ML estimates for known or invented materials.

ML-r2SCAN+rVV10 run on Be₅Se₂S₂O (001) surface (I4̄m2, #119) finished: ionisation energy = 6.16 eV
ML-r2SCAN+rVV10 run on Mo₂CsFrO₇ (101̄) surface (P2₁/c, #14) finished: ionisation energy = 6.58 eV
ML-r2SCAN+rVV10 run on HfTb₂S₅ (101) surface (Pnma, #62) (remark: 4f levels left out) finished: ionisation energy = 5.68 eV
ML-r2SCAN run on PtSrSiO₅ (101̄) surface (C2, #5) finished: ionisation energy = 5.88 eV